Rough figures, taken from calculations and perturbed at random

Task: estimate the approximate r2SCAN result for C_i(-2) in bixbyite Sc2O3.
Answer: migration barrier (in all three dimensions) 2.42 eV

Task: estimate the approximate HSE06 result for a single Zr atom replacing Al and substitutional Ti on the Al site on neighbouring sites in wurtzite AlN.
Answer: neutral binding energy 0.71 eV